the junction between LaScO3 and PbSn0.5Ti0.5O3 on a (001) BaZr0.5Sn0.5O3 substrate was studied in an ML model of a dielectric-dependent hybrid+SOC (remark: this method failed a lab check), where its valence-band offset (first layer minus the second layer) equals -0.7 eV.